- a-GaGeSe (atomic ratio Ga:Ge:Se = 21:17:62): ML-r²SCAN (remark: a learned potential made the glass) dielectric constant κ (static) 11.0
- a-La₁₁.₇Ta₁₁Si₆.₅Al₅.₁O₆₅.₇: ML-r²SCAN (remark: a learned potential made the glass) dielectric constant κ (static) 15.7